Learned estimates of DFT results for real and hypothetical materials (not simulated directly).

ML-r²SCAN predicts that Cr9 Ir5 Si10 (P4/mmm) has a 633 nm reflectance of 50.8 %.
ML-r²SCAN predicts that Cu3 Ni9 Y1 (C2/m) has a 633 nm reflectance of 63.0 %.
ML-r²SCAN gives Au9 In2 Y1 (R3̄m) a 633 nm reflectance of 64.3 %.
ML-r²SCAN predicts that Ge1 Mo1 Pt1 (Pnma) has a 633 nm reflectance of 53.3 %.
ML-r²SCAN gives Ca2Cu4CdGe3 (P2/c) a 633 nm reflectance of 60.7 %.
ML-r²SCAN gives As4 Cu1 Ge2 Mg1 (I4̄) a 633 nm reflectance of 31.2 %.
ML-r2SCAN+rVV10 predicts that La4Sb3Te (P31m) has a 633 nm reflectance of 35.3 %.
ML-r²SCAN predicts that Ag8 La10 Ni9 Si3 Y6 (Amm2) has a 633 nm reflectance of 54.6 %.
ML-r²SCAN gives La1 Mg5 Pd6 (P2/m) a 633 nm reflectance of 64.5 %.
ML-r²SCAN predicts that Sr2MnCu4AgAu2 (I-4m2) has a 633 nm reflectance of 63.1 %.
ML-r²SCAN predicts that Sc5Pt4Ti (P4/mmm) has a 633 nm reflectance of 62.7 %.
ML-r²SCAN gives As4 Ir4 Li3 (Immm) a 633 nm reflectance of 46.0 %.
ML-r²SCAN predicts that Sr3PrFeGe4Pd3 (R-3) has a 633 nm reflectance of 49.6 %.
ML-r²SCAN predicts that C2 Hf1 Ta2 (C2/m) has a 633 nm reflectance of 49.4 %.
ML-r²SCAN predicts that Sc1 Te3 Y2 (P3̄m1) has a 633 nm reflectance of 41.1 %.
ML-r²SCAN gives Y16Ag7SnGe7Rh2 (P21/c) a 633 nm reflectance of 48.5 %.
ML-r²SCAN gives C1 Ge1 Sb1 Y4 (Cmcm) a 633 nm reflectance of 39.9 %.
ML-r²SCAN predicts that Hf2Sc4In2Pd5 (P4/mbm) has a 633 nm reflectance of 53.5 %.
ML-r²SCAN gives Al1 Cu1 Ni1 Pt1 (P4̄3m) a 633 nm reflectance of 60.0 %.
ML-r²SCAN predicts that Ca1 Mg4 Rh1 (Pmma) has a 633 nm reflectance of 68.9 %.
ML-r2SCAN+rVV10 gives O2 Pd1 S4 Ta2 (C2/m) a 633 nm reflectance of 29.4 %.
ML-r²SCAN gives Sr4Co3Al (P-62m) a 633 nm reflectance of 48.5 %.
ML-r²SCAN gives Cu1 Hf4 Zn1 (P3) a 633 nm reflectance of 54.6 %.
ML-r²SCAN predicts that Co3 Mn4 Rh1 (P4/mmm) has a 633 nm reflectance of 46.2 %.